| crystal | symmetry | theory | remark | result |
|---|---|---|---|---|
| Ba3MoO6 | P-43m | ML-r²SCAN | - | static dielectric constant 18.2 |
| BaxPb1−xHfO3 (x = 0.5)/BaxPb1−xSnO3 (x = 0.5) heterojunction, strained to NdScO3 (001) | - | an ML model of a dielectric-dependent hybrid + spin-orbit coupling | this method failed a lab check | VBO (Ba0.5Pb0.5HfO3 relative to Ba0.5Pb0.5SnO3) 0.58 eV |
| monolayer WSi2N4 on IrO2(110) | - | ML-r2SCAN+rVV10 | - | unrelaxed work of adhesion 0.55 J m⁻² |
| Ca2O12RuSe3W | C2/m, No. 12 | ML-r2SCAN+rVV10 | - | average electron effective mass 5.1 mₑ |